Machine-learning estimates, not calculations

formula & symmetry & system & theory & result \\
\hline
HfO2 & P21/c & C migration by the vacancy mechanism, monoclinic, on O's site, paired with a vacancy of O, charge +2 & surrogate r2SCAN & migration enthalpy 2.38 eV \\
4H-SiC & - & nearest-neighbor pair of interstitial O and Sb substituting for Si & surrogate HSE06 & equilibrium binding energy at mid-gap -0.06 eV \\